# Surrogate-model predictions for materials that may not exist (not first-principles results)

With ML-r2SCAN and HSE06, we obtain for Ra$_{2}$Gd$_{2}$AsPdF$_{17}$ (Imma, #74) an ionic dielectric constant of 6.1. With ML-r2SCAN and r2SCAN+rVV10, we obtain for Ca2Zn6Sn3S8O3 (Pm) an ionic dielectric constant of 10.3. Calculations on M-GdNbO$_{4}$ with ML-GGA-PBEsol yield an ionic dielectric constant of 16.5. With ML-r2SCAN+U and HSE06, we obtain for Ga$_{9}$O$_{10}$ (P-1, #2) an ionic dielectric constant of 7.2. Calculations on Er$_{3}$AlS$_{6}$ (Cmc2$_{1}$, #36) with ML-r²SCAN yield an ionic dielectric constant of 6.9. With ML-r²SCAN, we obtain for K$_{2}$PbCeS$_{4}$ (P2/m, #10) an ionic dielectric constant of 14.4. Calculations on CaIrF$_{5}$ (C2/c, #15) with ML-PBEsol+U yield an ionic dielectric constant of 2.57. Calculations on TiSiNi$_{3}$Sn$_{3}$O$_{10}$ (P-1, #2) with ML-r²SCAN yield an ionic dielectric constant of 13.2.